# Surrogate-model predictions for possibly hypothetical materials (not first-principles results)

compound & space group & functional & remark & result \\
\hline
C26H42N4 & P-1 & ML-r2SCAN+rVV10 & - & elastic shear modulus 5.3 GPa \\
Se0.9Te0.07Ge0.03 glass & - & ML-r2SCAN+rVV10 & a learned potential made the glass & Young's modulus 12.2 GPa \\
InSb0.1875As0.8125/Al0.1875In0.8125As, pseudomorphic on GaAs0.4375Sb0.5625(001) & - & ML-HSE06 + spin-orbit coupling & this method failed a lab check & band offset CBM(In0.8125Al0.1875As) − CBM(InAs0.8125Sb0.1875) 0.22 eV \\
CaMg4Al2NiRh4 & P63mc & ML-DFT-PBEsol & - & predicted E_gap 0.00 eV \\
V(110) bonded to orthorhombic perovskite-structured NaTaO3(010) & - & ML-r2SCAN+rVV10 with HSE06 band edges & - & electron injection barrier 0.06 eV \\
Mg2Pd4ZnSn(01-18) & R-3m & ML-DFT (r2SCAN) & - & surface energy γ 1.11 J m⁻² \\
β-Al1.25In0.5Ga0.25O3/β-Ga2O3, pseudomorphic on β-Al1.5Ga0.5O3(010) & - & an ML model of a dielectric-dependent hybrid + spin-orbit coupling & this method failed a lab check & band offset VBM(β-Al1.25In0.5Ga0.25O3) − VBM(β-Ga2O3) -0.05 eV \\
MgPWO6 & P42nm & ML-r2SCAN+U and HSE06 & - & high-frequency dielectric constant ε∞ 4.37 \\